Calculated results with some random noise added

Task: estimate the approximate HSE06 result for the N_O-V_O complex in rhombohedral LaAlO3 (space group R-3c).
Answer: binding energy for N_O(-1) + v_O(+2) → N_O–v_O(+1) 0.76 eV